Surrogate-model predictions for real and hypothetical materials (not calculations).

With ML-r²SCAN+rVV10, we obtain for orthorhombic KGa2TaSe4 (space group Ama2) a CBM effective mass of 0.92 m0.
With ML-r²SCAN+rVV10, we obtain for monoclinic FrSbCl4 (space group C2/m) a CBM effective mass of 0.95 m0.
Calculations on triclinic Ge20H16N6O8S2 (space group P-1) with ML-r²SCAN+rVV10 yield a CBM effective mass of 1.57 m0.
Calculations on triclinic TePH10SN5O13 (space group P-1) with ML-r²SCAN+rVV10 yield a CBM effective mass of 9.4 m0.
With ML-r²SCAN+rVV10, we obtain for monoclinic FeIn2Se3S (space group P21/m) a CBM effective mass of 0.79 m0.
Calculations on Rb2BaHgF6 (space group Fm-3m) with ML-r²SCAN yield a CBM effective mass of 0.65 m0.
Calculations on monoclinic C15H12ClN5O (space group P21) with ML-r²SCAN+rVV10 yield a CBM effective mass of 7.6 m0.
Calculations on orthorhombic Zn2BeTe2Se (space group Cmc21) with ML-r²SCAN yield a CBM effective mass of 0.30 m0.
With ML-r²SCAN+rVV10, we obtain for C8H9Cl2LaO4 (space group P-1) a CBM effective mass of 11.4 m0.
Calculations on Ba4N2BrI (space group F-43m) with ML-r²SCAN+rVV10 yield a CBM effective mass of 0.62 m0.
Calculations on monoclinic C10H18Cl2O8Zn (space group P21/c) with ML-r²SCAN+rVV10 yield a CBM effective mass of 7.1 m0.
Calculations on Ag2HfSeS2 (space group Cmcm) with ML-r²SCAN+rVV10 yield a CBM effective mass of 0.72 m0.